Surrogate-model predictions

estimated HSE06 run on ZnO [P63mc], migration of interstitial Co, wurtzite, charge 0 finished: migration barrier = 0.55 eV
ML-HSE06 run on Al2O3 [C2/m], Zr migration by the interstitial mechanism, θ-phase, charge 0 finished: hopping barrier for long-range diffusion = 0.64 eV
ML-predicted HSE06 run on zinc-blende ZnS [F-43m], Al_Zn-N_i pair finished: binding energy when E_F lies at the valence band's top = -0.48 eV
ML-predicted HSE06 run on monoclinic HfO2, nearest-neighbour configuration of one Cu atom in place of a host Hf atom and W substituting for Hf (remark: shallow levels aren't counted) finished: thermodynamic charge transition level (+2/+1) from the valence band = 0.51 eV
ML-estimated HSE06 run on InGaZnO4 [P2/m], complex of the H interstitial and S substituting for O at nearest-neighbour separation, an ordered alloy (remark: shallow levels aren't counted) finished: ε(+3/+1) referenced to the valence band edge = 0.78 eV
ML-estimated HSE06 run on Ge [Fd-3m], interstitial Si atom in the 0 charge state, diamond-cubic finished: kinetic barrier to long-range diffusion = 0.68 eV
estimated HSE06 run on 2H-MoS2, Ca substituting for Mo as a nearest neighbour of a single S vacancy finished: binding energy (positive if they attract) (Ca_Mo(-1) + v_S(0) → Ca_Mo–v_S(-1)) = 1.12 eV
estimated HSE06 run on silicon, interstitial N next to interstitial Ni finished: energy released by the reaction N_i(+1) + Ni_i(0) → N_i–Ni_i(+1) = 0.76 eV
estimated HSE06 run on bixbyite In2O3 [Ia-3], Be on In's site next to Cd on In's site finished: pair binding energy (Be_In(+1) + Cd_In(+1) → Be_In–Cd_In(+2)) = 0.76 eV
ML-r2SCAN run on SiC, N_Si + V_Si complex with charge +2, 4H finished: diffusion barrier = 6.84 eV
estimated HSE06 run on zinc-blende GaAs [F-43m], nearest-neighbor pair of an extra, interstitial copper atom and yttrium substituting for gallium finished: pair binding energy (Y_Ga(0) + Cu_i(+1) → Y_Ga–Cu_i(+1)) = 0.19 eV
surrogate r2SCAN run on wurtzite GaN, H_int [-1] finished: migration barrier = 1.65 eV
ML-predicted HSE06 run on hexagonal La2O3, nearest-neighbor pair of Si substituting for La and Mn substituting for La finished: binding energy of the -1 complex = 0.57 eV
estimated HSE06 run on beta-Ga2O3, Ta in place of one Ga atom beside Na in place of one Ga atom (remark: shallow levels aren't counted) finished: thermodynamic +2/+1 level above the valence band = 0.44 eV
ML-predicted HSE06 run on beta-Si3N4, P on Si's site next to Sr on Si's site (remark: shallow levels aren't counted) finished: transition level above valence band (+2/+1) = 0.14 eV
ML-HSE06 run on zinc-blende GaSb [F-43m], single Sb vacancy with C occupying one Sb site as its nearest neighbour (remark: shallow levels aren't counted) finished: (0/-2) level measured from the valence band maximum = 0.6 eV
ML-predicted hybrid DFT (HSE06) run on BN [F-43m], C on N's site next to interstitial vanadium (V, which isn't a vacancy) (remark: shallow levels aren't counted) finished: trap level Et − Ev (2+/+) = 2.23 eV
estimated HSE06 run on ZnTe [F-43m], Mo migration by the interstitial mechanism, zinc-blende, charge +1 finished: activation energy for migration = 1.11 eV
ML-estimated HSE06 run on GaP [F-43m], mobile interstitial Pd, q = 0, zinc-blende finished: rate-limiting migration barrier = 0.43 eV
ML-r2SCAN run on SiO2, Bi atom at an interstitial site in the +5 charge state, α-quartz finished: hopping barrier for long-range diffusion = 1.41 eV
ML-predicted HSE06 run on rutile GeO2, interstitial Cr directly beside the Si_Ge substitutional defect finished: binding energy with pair and constituents neutral = 0.21 eV
ML-predicted HSE06 run on anatase TiO2, H on interstitial sites in the -1 charge state finished: hopping barrier for long-range diffusion = 0.68 eV
ML-predicted HSE06 run on HfZrO4 [Pc], Al_Hf-W_Hf pair, an ordered alloy finished: pair binding energy (Al_Hf(-1) + W_Hf(-4) → Al_Hf–W_Hf(-5)) = -0.2 eV
ML-predicted HSE06 run on zinc-blende BAs, complex of Lu substituting for B and the In-on-B substitution at nearest-neighbour separation finished: E_B (neutral) = -0.08 eV
ML-predicted HSE06 run on bixbyite Y2O3, interstitial Ni adjacent to the Mg_Y substitutional defect finished: fixed-charge binding energy (q = -1) = 0.47 eV
ML-predicted r2SCAN run on CoSi2 [Fm-3m], Cu_Si-V_Si pair, fluorite-type finished: activation energy for migration = 1.71 eV
ML-predicted HSE06 run on wurtzite BeO, S on O's site next to a vacancy of Be finished: pair binding energy (S_O(0) + v_Be(-1) → S_O–v_Be(-1)) = 2.67 eV
ML-estimated HSE06 run on ZrO2 [P42/nmc], Te migration by the interstitial mechanism, tetragonal, charge +6 finished: migration barrier = 3.14 eV
surrogate HSE06 run on B1 MgO, nearest-neighbour pair of the P-on-O substitution and an extra Mn atom between lattice sites (remark: shallow levels aren't counted) finished: transition level below conduction band (+1/0) = 2.63 eV
ML-estimated HSE06 run on cubic InP [F-43m], La on In's site next to a vacancy of P finished: Fermi-level-dependent binding energy at the conduction band's bottom = 0.51 eV
ML-estimated HSE06 run on CdTe [F-43m], diffusing Co interstitials carrying total charge +2, zinc-blende finished: migration energy = 0.64 eV
surrogate HSE06 run on wurtzite AlN, Si_Al substitution paired with a Mn interstitial finished: binding energy (attraction positive) for Si_Al(+1) + Mn_i(-1) → Si_Al–Mn_i(0) = 1.06 eV